Approximate values from a learned model for materials that may not exist (not first-principles results):

an ML model of a learned potential gives amorphous Ga58Ta30Zr12 oxide a volumetric mass density of 5.39 g/cm^3.
an ML model of a learned potential gives amorphous Ta51Si49 oxynitride with 24% N a volumetric mass density of 5.10 g/cm^3.
an ML model of a learned potential gives amorphous SiLaOxNy (Si:La = 84:16, O:N = 68:32) a volumetric mass density of 3.30 g/cm^3.
an ML model of a learned potential gives amorphous La50Si41Al9 oxide a volumetric mass density of 4.62 g/cm^3.
an ML model of a learned potential gives amorphous Ge0.29Si0.12As0.19Se0.4 a volumetric mass density of 4.24 g/cm^3.
an ML model of a learned potential predicts that amorphous AlTaSrOxNy (Al:Ta:Sr = 73:15:12, O:N = 86:14) has a volumetric mass density of 4.18 g/cm^3.
an ML model of a learned potential gives amorphous Ga0.11Sb0.09Te0.69S0.11 a volumetric mass density of 5.49 g/cm^3.
an ML model of a learned potential gives amorphous Ge0.18Te0.09S0.73 a volumetric mass density of 2.68 g/cm^3.